Rough figures, taken from calculations and perturbed at random

approximate HSE06 run on monoclinic HfO2 (space group P21/c), Lu on Hf's site next to interstitial Cu finished: binding energy (positive if they attract) (Fermi level at the host's own trapped hole's level) = 0.35 eV